ML estimates for possibly hypothetical materials (not first-principles results).

1. Al0.875Ga0.125As0.0625Sb0.9375/InAs0.875Sb0.125 on GaSb(001): ML-HSE06 + spin-orbit coupling (remark: this method failed a lab check) valence band lineup (Al0.875Ga0.125As0.0625Sb0.9375 measured from InAs0.875Sb0.125) 0.07 eV
2. junction between Ge0.46875Si0.53125 and Ge, strained to Si0.5625Ge0.4375 (001): ML-HSE06 + spin-orbit coupling (remark: this method failed a lab check) valence band lineup (Si0.53125Ge0.46875 measured from Ge) -0.57 eV
3. junction between InP0.625As0.375 and GaSb0.3125P0.6875, strained to GaAs (001): ML-HSE06 + spin-orbit coupling (remark: this method failed a lab check) valence band lineup (InAs0.375P0.625 measured from GaP0.6875Sb0.3125) -0.17 eV
4. junction between Al0.0625Ga0.9375As0.5625Sb0.4375 and GaP, strained to ZnTe (110): ML-HSE06 + spin-orbit coupling (remark: this method failed a lab check) valence band lineup (Al0.0625Ga0.9375As0.5625Sb0.4375 measured from GaP) 0.36 eV
5. junction between InSb and InP0.5As0.5, strained to In0.375Ga0.625As (001): ML-HSE06 + spin-orbit coupling (remark: this method failed a lab check) valence band lineup (InSb measured from InAs0.5P0.5) 1.33 eV
6. junction between Ga0.5In0.5As and Zn0.125Cd0.8125Mg0.0625Se, strained to InAs (001): ML-HSE06 + spin-orbit coupling (remark: this method failed a lab check) valence band lineup (In0.5Ga0.5As measured from Zn0.125Cd0.8125Mg0.0625Se) 0.94 eV
7. junction between In0.8125Al0.125Ga0.0625As and Ga0.25Al0.75Sb, strained to ZnTe (110): ML-HSE06 + spin-orbit coupling (remark: this method failed a lab check) valence band lineup (In0.8125Al0.125Ga0.0625As measured from Al0.75Ga0.25Sb) -0.43 eV
8. GaP/In0.125Ga0.875As on AlAs0.4375P0.5625(001): ML-HSE06 + spin-orbit coupling (remark: this method failed a lab check) valence band lineup (GaP measured from In0.125Ga0.875As) -0.55 eV
9. junction between In0.5625Ga0.4375As0.875P0.125 and Ga0.125In0.875P, strained to InP (110): ML-HSE06 + spin-orbit coupling (remark: this method failed a lab check) valence band lineup (In0.5625Ga0.4375As0.875P0.125 measured from In0.875Ga0.125P) 0.38 eV
10. junction between Ga0.3125In0.6875As and Ga0.4375In0.5625As, strained to GaAs (001): ML-HSE06 + spin-orbit coupling (remark: this method failed a lab check) valence band lineup (In0.6875Ga0.3125As measured from In0.5625Ga0.4375As) 0.04 eV
11. junction between Ga0.8125In0.1875As and In0.6875Ga0.3125As0.4375P0.5625, strained to GaAs (001): ML-HSE06 + spin-orbit coupling (remark: this method failed a lab check) valence band lineup (In0.1875Ga0.8125As measured from In0.6875Ga0.3125As0.4375P0.5625) 0.16 eV
12. junction between GaSb0.5As0.5 and AlSb0.5625As0.4375, strained to Al0.3125Ga0.6875As0.75Sb0.25 (001): ML-HSE06 + spin-orbit coupling (remark: this method failed a lab check) valence band lineup (GaAs0.5Sb0.5 measured from AlAs0.4375Sb0.5625) 0.36 eV